# Learned estimates of DFT results for materials that may not exist (not first-principles results)

Calculations on MoHoN$_{3}$ in C2/c, No. 15 with ML-HSE06, on the structure from r²SCAN yield an ε$_{∞}$ (HSE06) of 6.6. With ML-r2SCAN, we obtain for the (1 1 0) surface plane of Mo$_{3}$V$_{2}$H in I-4m2, No. 119 an E$_{surf}$ of 2.9 J/m2. Calculations on the (1 3 1) surface plane of La$_{6}$AsTe$_{3}$ in C2/m, No. 12 with ML-r2SCAN yield a work function Φ of 2.8 eV. Calculations on Sb$_{4}$Te$_{2}$AsSe in R3m, No. 160 with ML-r²SCAN+rVV10 yield an ω$_{p}$ of 3.1 eV. Calculations on the interface between La(001) and rutile-type ZnF$_{2}$(100) with ML-r²SCAN+rVV10 (remark: this method failed a lab check) yield an ideal work of separation of 2.6 J/m2. With ML-r2SCAN, we obtain for the (1 0 -2) surface plane of Ti$_{3}$TeO$_{8}$ in P1, No. 1 an ionisation energy of 6.9 eV. With an ML model of the study of adsorption in HSE06+D4 (starting from r²SCAN+D4's structures), we obtain for the (0001) surface plane of OsMn$_{3}$Y$_{2}$ in P6$_{3}$/mmc, No. 194 an E$_{ads}$(H) from HSE06+D4 of -0.9 eV. Calculations on V$_{3}$Fe$_{7}$O$_{18}$ in I4$_{1}$, No. 80 with ML-r2SCAN yield an elastic shear modulus of 51 GPa. Calculations on TiGdNaS$_{4}$ in P4/nmm, No. 129 with ML-r²SCAN and HSE06 yield a high-frequency dielectric constant of 6.0. Calculations on Al$_{2}$O$_{3}$ with a Ca$_{3}$Ti overlayer, with 2 O/nm² at the interface with ML-r2SCAN (remark: a learned potential made the glass; this method failed a lab check) yield an eWF of 3.2 eV. Calculations on a Zn$_{0.875}$Cd$_{0.125}$Se$_{0.1875}$Te$_{0.8125}$/In$_{0.6875}$Ga$_{0.3125}$As$_{0.5}$P$_{0.5}$ heterostructure (substrate: In$_{0.375}$Al$_{0.625}$As(001)) with ML-HSE06 with spin–orbit coupling (remark: this method failed a lab check) yield an electron barrier from Zn$_{0.875}$Cd$_{0.125}$Se$_{0.1875}$Te$_{0.8125}$ into In$_{0.6875}$Ga$_{0.3125}$As$_{0.5}$P$_{0.5}$ of -0.9 eV. Calculations on Bi$_{2}$SnMg$_{8}$ in C2/m, No. 12 with ML-r2SCAN yield an estimated band-gap energy of 0.0 eV. Calculations on HfO$_{2}$ with a Pt$_{3}$Rh overlayer with ML-r2SCAN (remark: a learned potential made the glass; this method failed a lab check) yield an eWF of 5.1 eV. With ML-r2SCAN, we obtain for RuBi$_{2}$O$_{6}$ in R-3, No. 148 an elastic shear modulus of 33 GPa. Calculations on FrDyTe2 in R-3m with ML-HSE06 yield an enthalpy of formation of -1.6 eV per atom. Calculations on a-Ti$_{0.38}$Ge$_{0.34}$Nb$_{0.18}$Al$_{0.1}$O$_{2.04}$ with ML-r2SCAN (remark: a learned potential made the glass) yield a static dielectric constant ε$_{0}$ of 14. Calculations on MgSr$_{20}$Ca$_{6}$O$_{26}$ in I4mm, No. 107 with ML-DD-r²SCANH with spin-orbit coupling yield an estimated band-gap energy of 2.9 eV. Calculations on Si(111) contacted by Pd, with interfacial S with ML-r2SCAN yield an interface energy per unit area of -3.8 J/m2. With ML-r²SCAN with HSE06 band edges, we obtain for diamond(100) contacted by ZrNi (remark: this method failed a lab check) a Schottky barrier height for electrons of 4.1 eV. Calculations on NiCuFe$_{2}$C$_{4}$O$_{12}$ in C2/m, No. 12 with ML-r²SCAN+U+rVV10 (remark: without LO-TO splitting) yield a highest Γ-point phonon frequency of 1511 cm⁻¹. Calculations on ZnCa$_{2}$P$_{2}$ in Cmc2$_{1}$, No. 36 with ML-r²SCAN+rVV10 yield an enthalpy of formation of -1.2 eV per atom. Calculations on a KNbO$_{3}$/PbZr$_{x}$Ti$_{1-x}$O$_{3}$ (x = 0.5) heterostructure (substrate: LSAT(001)) with an ML model of a dielectric-dependent hybrid with spin–orbit coupling (remark: this method failed a lab check) yield a hole barrier from KNbO$_{3}$ into PbZr$_{0.5}$Ti$_{0.5}$O$_{3}$ of -1.1 eV. Calculations on GaN(10-10) contacted by Ni$_{3}$Si with ML-r²SCAN with HSE06 band edges (remark: this method failed a lab check) yield a Schottky barrier height for electrons of 1.1 eV. Calculations on Dy12Zr15Cd8Pd12Rh2 in P-43m with ML-r2SCAN yield an ω$_{p}$ of 1.9 eV. With ML-r²SCAN+rVV10 with HSE06 band edges, we obtain for cubic BaO(100) with a cubic SrTl(110) overlayer (remark: this method failed a lab check) a Schottky barrier height for electrons of 0.3 eV. Calculations on the (1 1 1) surface plane of Pd with an ML model of the study of adsorption in HSE06 (starting from r²SCAN's structures) yield a HSE06 adsorption energy of S of -1.7 eV. Calculations on amorphous Pb91Ge9 oxide with ML-r2SCAN (remark: a learned potential made the glass) yield a static dielectric constant ε$_{0}$ of 19. With ML-r²SCAN+rVV10 with HSE06 band edges, we obtain for the interface between Zn(0001) and wolframite-type InTaO$_{4}$(−111) a Schottky barrier height for electrons of 1.7 eV. Calculations on ordered Ba$_{2.25}$Sr$_{0.75}$Li$_{4}$Bi$_{4}$ in Immm, No. 71 with ML-r²SCAN+rVV10 yield an elastic shear modulus of 22 GPa. With ML-r2SCAN, we obtain for ZnSrF$_{4}$ in I-4m2, No. 119 an effective mass (holes) of 4 m_0. Calculations on NiLu$_{2}$O$_{5}$ in Pbam, No. 55 with ML-r²SCAN+U yield an enthalpy of formation of -2.7 eV per atom. Calculations on NbBe$_{2}$LaN$_{4}$ in I-42m, No. 121 with ML-r2SCAN yield an estimated band-gap energy of 2.4 eV.